Within ML-r2SCAN+rVV10, the (100) surface of Ca2ZnAsP in Cmc21 (from the bulk band edges) is found to have an ionization energy of 3.90 eV. Within ML-HSE06, the (001) surface of RbSH in P21/m (from the bulk band edges) is found to have an ionization energy of 5.11 eV. β-SrUO4 (001) (from the bulk band edges) was studied in ML-r2SCAN, where its ionization energy equals 5.22 eV. MgCd3TeS3 (10-13) in P3m1 (from the bulk band edges) was studied in ML-HSE06, where its ionization energy equals 5.46 eV. BaAlO2Cl (130) in Cmcm (from the bulk band edges) was studied in ML-r2SCAN, where its ionization energy equals 5.94 eV. Mg2SiO4 (001) in Imma (from the bulk band edges) was studied in ML-HSE06, where its ionization energy equals 8.45 eV. Within ML-HSE06, the (0001) surface of Ac2O2(CN2) in P-3m1 (from the bulk band edges) is found to have an ionization energy of 5.80 eV. Within ML-HSE06, Bi31OsO32Se16 (112) in P4mm (from the bulk band edges) is found to have an ionization energy of 4.62 eV. Cs3ReO5 (010) in P2_12_12_1 (from the bulk band edges) was studied in ML-r2SCAN, where its ionization energy equals 4.03 eV. Within ML-HSE06, RaGd2PdO5 (100) in P4/mbm (from the bulk band edges) is found to have an ionization energy of 4.13 eV. PbCdI4 (311) in C2/m (from the bulk band edges) was studied in ML-r2SCAN+rVV10, where its ionization energy equals 6.27 eV. Ba2Bi2O5 (10-1) in P2_1/c (from the bulk band edges) was studied in ML-HSE06, where its ionization energy equals 4.51 eV. K3CuS2 (11-20) in R-3c (from the bulk band edges) was studied in ML-r2SCAN+rVV10, where its ionization energy equals 2.65 eV. Within ML-HSE06, MnNbSbN6 (010) in Pbcn (from the bulk band edges) is found to have an ionization energy of 5.41 eV. The (100) surface of CuZnO2 in Pna21 (from the bulk band edges) was studied in ML-HSE06, where its ionization energy equals 6.40 eV. Within ML-HSE06, Cs2MgF4 (101) in Pnma (from the bulk band edges) is found to have an ionization energy of 8.40 eV.